Machine-learning estimates, not calculations

According to ML-predicted HSE06, the As_Zr-Ta_Zr complex in monoclinic ZrO2 has a binding energy when E_F lies at mid-gap of 0.06 eV. According to surrogate HSE06, a complex of substitutional fluorine on the carbon sublattice and antimony replacing a silicon atom in 4H-SiC (space group P63mc) (remark: shallow levels aren't counted) has a (+1/0) level measured from the valence band maximum of 2.4 eV. According to surrogate HSE06, Ta on Ga's site next to interstitial F in wurtzite GaN (space group P63mc) (remark: shallow levels aren't counted) has a (+1/0) level measured from the valence band maximum of 2.86 eV. At the ML-estimated HSE06 level, nitrogen replacing a sulfur atom next to a V_Mo vacancy in molybdenite (MoS2) (space group P63/mmc) (remark: shallow levels aren't counted) shows a position of the -1/-2 level above the VBM of 0.9 eV. According to ML-estimated HSE06, Y on the Cd sublattice next to Ga on the Cd sublattice in cubic CdTe has a neutral complex dissociation energy of -0.2 eV. At the ML-estimated HSE06 level, an extra, interstitial H atom beside Na on the Ti site in rutile TiO2 shows a binding energy for Na_Ti(-3) + H_i(+1) → Na_Ti–H_i(-2) of 0.25 eV. At the surrogate HSE06 level, a nearest-neighbor pair of a Fe_La substitution and a calcium atom occupying an aluminum site in rhombohedral LaAlO3 (remark: shallow levels aren't counted) shows a ε(-1/-2) − E_V of 2.89 eV. At the ML-estimated HSE06 level, the As-on-Mg substitution with a single Zn atom replacing Mg as its nearest neighbour in rock-salt MgO shows a binding energy in the neutral charge state of 0.35 eV. According to ML-HSE06, the Mg_La-Si_La pair in hexagonal La2O3 has a stabilization energy of the pair in Mg_La(+1) + Si_La(+1) → Mg_La–Si_La(+2) of 0.57 eV. At the surrogate HSE06 level, the nearest-neighbour pair of a single In atom replacing Be and La on the Be sublattice in wurtzite BeO (space group P63mc) (remark: shallow levels aren't counted) shows an energy of the +2/0 transition below the conduction band bottom of 3.12 eV. At the ML-predicted HSE06 level, a lutetium atom occupying a hafnium site next to an extra, interstitial manganese atom in ferroelectric orthorhombic HfO2 (remark: shallow levels aren't counted) shows a transition level for -2/-3 relative to the VBM of 5.71 eV. According to surrogate HSE06, a nearest-neighbor pair of substitutional Sn on the Al sublattice and C replacing an O atom in α-Al2O3 (remark: shallow levels aren't counted) has a +3/+1 ionization level above the VBM of 2.46 eV.